# Estimates from a network trained on simulations for materials that may not exist (not calculations)

silicon with an amorphous Pr₀.₉Hf₀.₁O₀.₉₄N₀.₄ overlayer was studied in ML-r²SCAN with hybrid band edges (remark: a learned potential made the glass; this method failed a lab check; 4f levels left out), where its band offset CBM(Pr₀.₉Hf₀.₁O₀.₉₄N₀.₄) − CBM(Si) equals 0.88 eV.
Within ML-r²SCAN with hybrid band edges, molybdenum disulfide monolayer with an amorphous Zn₀.₉Al₀.₁O₁.₀₅ overlayer (remark: a learned potential made the glass; this method failed a lab check) is found to have a band offset CBM(Zn₀.₉Al₀.₁O₁.₀₅) − CBM(MoS₂) of 0.72 eV.
indium antimonide with an amorphous Nb₀.₇Si₀.₃O₁.₇₁N₀.₄₃ overlayer was studied in ML-r²SCAN with hybrid band edges (remark: a learned potential made the glass; this method failed a lab check), where its band offset CBM(Nb₀.₇Si₀.₃O₁.₇₁N₀.₄₃) − CBM(InSb) equals 1.83 eV.
gallium nitride with an amorphous dysprosium indate overlayer was studied in ML-r²SCAN with hybrid band edges (remark: a learned potential made the glass; this method failed a lab check; 4f levels left out), where its band offset CBM(DyInO₃) − CBM(GaN) equals -0.52 eV.
Within ML-r²SCAN with hybrid band edges, 4H-SiC with an amorphous Sc₀.₇Zr₀.₃O₁.₆₅ overlayer (remark: a learned potential made the glass; this method failed a lab check) is found to have a band offset CBM(Sc₀.₇Zr₀.₃O₁.₆₅) − CBM(4H-SiC) of 0.48 eV.
Within ML-r²SCAN with hybrid band edges, SiGe with an amorphous Mg₂Y₂O₅ overlayer (remark: a learned potential made the glass; this method failed a lab check) is found to have a band offset CBM(Mg₂Y₂O₅) − CBM(SiGe) of 1.99 eV.
Within ML-r²SCAN with hybrid band edges, molybdenum diselenide monolayer with an amorphous Zn₀.₆Si₀.₄O₁.₄ overlayer (remark: a learned potential made the glass; this method failed a lab check) is found to have a band offset CBM(Zn₀.₆Si₀.₄O₁.₄) − CBM(MoSe₂) of 1.03 eV.
amorphous Ho0.6Ti0.4O1.46N0.16 on 4H-SiC was studied in ML-r²SCAN with hybrid band edges (remark: a learned potential made the glass; this method failed a lab check; 4f levels left out), where its band offset CBM(Ho₀.₆Ti₀.₄O₁.₄₆N₀.₁₆) − CBM(4H-SiC) equals -0.23 eV.
amorphous Mg0.5Ge0.5O1.09N0.27 on 4H-SiC was studied in ML-r²SCAN with hybrid band edges (remark: a learned potential made the glass; this method failed a lab check), where its band offset CBM(Mg₀.₅Ge₀.₅O₁.₀₉N₀.₂₇) − CBM(4H-SiC) equals -0.22 eV.
amorphous Sc0.8Ta0.2O1.24N0.31 on 4H-SiC was studied in ML-r²SCAN with hybrid band edges (remark: a learned potential made the glass; this method failed a lab check), where its band offset CBM(Sc₀.₈Ta₀.₂O₁.₂₄N₀.₃₁) − CBM(4H-SiC) equals 0.10 eV.
amorphous B0.7In0.3O1.5 on monolayer WSe2 was studied in ML-r²SCAN with hybrid band edges (remark: a learned potential made the glass; this method failed a lab check), where its band offset CBM(B₀.₇In₀.₃O₁.₅) − CBM(WSe₂) equals 0.19 eV.
Within ML-r²SCAN with hybrid band edges, gallium nitride with an amorphous AlGaO₃ overlayer (remark: a learned potential made the glass; this method failed a lab check) is found to have a band offset CBM(AlGaO₃) − CBM(GaN) of 1.33 eV.
amorphous LaLuO3 on Ge was studied in ML-r²SCAN with hybrid band edges (remark: a learned potential made the glass; this method failed a lab check), where its band offset CBM(LaLuO₃) − CBM(Ge) equals 2.82 eV.
gallium nitride with an amorphous La₀.₈Ca₀.₂O₁.₄ overlayer was studied in ML-r²SCAN with hybrid band edges (remark: a learned potential made the glass; this method failed a lab check), where its band offset CBM(La₀.₈Ca₀.₂O₁.₄) − CBM(GaN) equals 1.60 eV.
Within ML-r²SCAN with hybrid band edges, indium antimonide with an amorphous Hf₂La₂O₇ overlayer (remark: a learned potential made the glass; this method failed a lab check) is found to have a band offset CBM(Hf₂La₂O₇) − CBM(InSb) of 3.31 eV.
Within ML-r²SCAN with hybrid band edges, molybdenum ditelluride monolayer with an amorphous Sc₀.₇Mg₀.₃O₀.₈₂N₀.₃₅ overlayer (remark: a learned potential made the glass; this method failed a lab check) is found to have a band offset CBM(Sc₀.₇Mg₀.₃O₀.₈₂N₀.₃₅) − CBM(MoTe₂) of 2.19 eV.